Estimates for ideal, clean interfaces

Q: What does estimated r2SCAN+rVV10 give for CuAu(101) on NaCl(001) (rock salt structure) (remark: this method failed a lab check: a work of adhesion's change between two substrates)?
A: The work of separation W_sep is 0.44 J/m².

Task: estimate the estimated r2SCAN+rVV10 result for an In(110)/LiCl(100) stack (remark: this method failed a lab check: work of separation).
Answer: work of separation W_sep 0.27 J/m²

Q: What does estimated r2SCAN+rVV10 give for a Ni2Ge(101)/hexagonal NbN(10-11) stack?
A: The work of separation W_sep is 3.55 J/m².

Q: What does estimated r2SCAN+rVV10 give for a FeAl3Si2(110)/Ir(100) stack?
A: The work of separation W_sep is 5.3 J/m².

Task: estimate the estimated r2SCAN+rVV10 result for P6222 NbSi2(10-10) on I-42d AgInTe2(110) (remark: this method failed a lab check: work of separation).
Answer: work of separation W_sep 1.6 J/m²

Task: estimate the estimated r2SCAN+rVV10 result for a Pd7Se2(001)/Ag2SO4(011) stack (remark: this method failed a lab check: work of separation).
Answer: work of separation W_sep 1.28 J/m²

Task: estimate the estimated r2SCAN+rVV10 result for a HoRh(111)/hexagonal MoTe2(0001) stack (remark: this method failed a lab check: work of separation).
Answer: work of separation W_sep 1.32 J/m²

Task: estimate the estimated r2SCAN+rVV10 result for an Ag2F(01-11)/CuInSe2(101) stack (remark: this method failed a lab check: work of separation).
Answer: work of separation W_sep 1.12 J/m²